Estimates for ideal, clean interfaces

| crystal | theory | interface separation energy [J/m²] |
|---|---|---|
| NbSe2(0001)/Mo3Ge(111) junction | ML-estimated r2SCAN+rVV10 | 2.46 |